RbYMgCl6 (space group P-31c) by ML-r2SCAN+rVV10 -> hole effective mass in the ab plane 12.7 m_e
MgPd2Si2 (space group C2/m) by ML-r2SCAN meta-GGA -> N(E_F) 0.282 per eV per atom
Ca3IrAg2 (space group P4/mmm) by ML-r2SCAN meta-GGA -> longitudinal sound velocity 3.63 km/s
La3Mg8Al9Ni2Rh (space group P21/c) by ML-r2SCAN meta-GGA -> interband ε_2 at 2 eV 22.7
Ba2Mg2Sb3 (space group C2/m), at 300 K by ML-r2SCAN+rVV10 -> lattice thermal conductivity along [001] 1.83 W/mK
TiAlGaFe (space group Imm2) by ML-r2SCAN meta-GGA -> volume per atom 14.1 Å3/atom
Sr3Ag2Co7 (space group R-3m) by ML-r2SCAN meta-GGA -> interband ε_2 at 1.5 eV 24.1
Sc3Ti4Zr (space group Pmm2) by ML-r2SCAN meta-GGA -> interband ε_2 at 1.25 eV 30.9
EuSbCNO6 (space group C2/m) by ML-r2SCAN meta-GGA -> cohesive energy of the solid 5.10 eV/atom
Ba3AgZn (space group C2/m) by ML-r2SCAN meta-GGA -> volume per atom 42.6 Å3/atom
Y3FeO6 (space group Cmc2_1) by ML-r2SCAN+U shifted to the HSE06 gap -> refractive index n in the crystallographic c direction at λ = 589 nm 2.02
ordered AgInSe0.5S1.5 (space group C2), at 300 K by ML-r2SCAN+rVV10 -> lattice thermal conductivity along [001] 0.56 W/mK